Compound; Theory; Remark; Formation energy E_f [eV atom⁻¹]
Ga7S18Si3Te72 glass; ML-r2SCAN+D3; a learned potential made the glass; -0.05
amorphous As62Ti38 oxynitride with 32% N; ML-r2SCAN; a learned potential made the glass; -1.70
SiTaSrOxNy glass (Si:Ta:Sr = 51:41:8, O:N = 88:12); ML-r2SCAN; a learned potential made the glass; -2.71
Ga9Sb10Se15Te66 glass; ML-r2SCAN+D3; a learned potential made the glass; -0.05
amorphous Sb97Ta3 oxide; ML-r2SCAN; a learned potential made the glass; -1.78
Si0.59Sr0.41O1.59 glass; ML-r2SCAN; a learned potential made the glass; -3.11
SiMgYOxNy glass (Si:Mg:Y = 54:35:11, O:N = 78:22); ML-r2SCAN; a learned potential made the glass; -2.59
TaSiLaOxNy glass (Ta:Si:La = 62:31:7, O:N = 60:40); ML-r2SCAN; a learned potential made the glass; -2.15
Ga0.82Sc0.13Mg0.05O1.475 glass; ML-r2SCAN; a learned potential made the glass; -2.43
As36Se39Si7Te18 glass; ML-r2SCAN+D3; a learned potential made the glass; -0.04
As11S69Te20 glass; ML-r2SCAN+D3; a learned potential made the glass; 0.07
amorphous Si42Al36Sr14Ti8 oxynitride with 25% N; ML-r2SCAN; a learned potential made the glass; -2.58
Ga9Ge26Se65 glass; ML-r2SCAN+D3; a learned potential made the glass; -0.26
amorphous Si97Sr3 oxide; ML-r2SCAN; a learned potential made the glass; -2.93
amorphous Si40Mg35Ti25 oxide; ML-r2SCAN; a learned potential made the glass; -2.97
Ge19S60Se21 glass; ML-r2SCAN+D3; a learned potential made the glass; -0.10